ML estimates for materials that may not exist (not first-principles results).

hexagonal Ti2AlC (0001) grown on hexagonal erbium (0001) by ML-r2SCAN+rVV10 → contact potential difference 1.35 eV
cubic CoGa (111) grown on hexagonal beryllium (10-11) by ML-r2SCAN+rVV10 → contact potential difference -0.51 eV
cubic CuAu3 (100) grown on tungsten (100) [Im-3m] by ML-r2SCAN+rVV10 → contact potential difference 0.57 eV
cubic Co2MnAl (111) grown on cubic copper (111), coincidence cell 2 by ML-r2SCAN+rVV10 → contact potential difference -0.72 eV
cubic HoRh (111) grown on cubic vanadium nitride (100), coincidence cell 2 by ML-r2SCAN+rVV10 → contact potential difference 0.16 eV
Pnnm CrB4(101) on C2/m NbAs2(001) by ML-r2SCAN+rVV10 → contact potential difference 1.39 eV
I4/mcm Mo2B(101) on P63/mmc Re(10-10) by ML-r2SCAN+rVV10 → contact potential difference -0.69 eV
hexagonal zirconium (10-10) grown on orthorhombic zirconium monogermanide (001) by ML-r2SCAN+rVV10 → contact potential difference -0.02 eV
cubic sodium (110) grown on tetragonal CuAu (001) by ML-r2SCAN+rVV10 → contact potential difference -1.81 eV
hexagonal niobium diselenide (0001) grown on hexagonal Sc5Ge3 (10-10) by ML-r2SCAN+rVV10 → contact potential difference 2.53 eV
Pm-3m HfIr3(110) on P4/mmm NbIr(100), fit 4 by ML-r2SCAN+rVV10 → contact potential difference 0.46 eV
rhombohedral nickel carbide (11-23) grown on orthorhombic titanium digermanide (010), coincidence cell 4 by ML-r2SCAN+rVV10 → contact potential difference 0.37 eV
cubic niobium nitride (100) grown on hexagonal ruthenium (10-10), coincidence cell 3 by ML-r2SCAN+rVV10 → contact potential difference -1.79 eV
hexagonal magnesium (10-10) grown on tetragonal titanium aluminide (110) by ML-r2SCAN+rVV10 → contact potential difference -0.44 eV
Fm-3m TbAs(100) on P21/c Pt5Se4(001) by ML-r2SCAN+rVV10 → contact potential difference -1.34 eV
Pm-3m LaZn(100) on R-3m LiPb(11-20) by ML-r2SCAN+rVV10 → contact potential difference -0.06 eV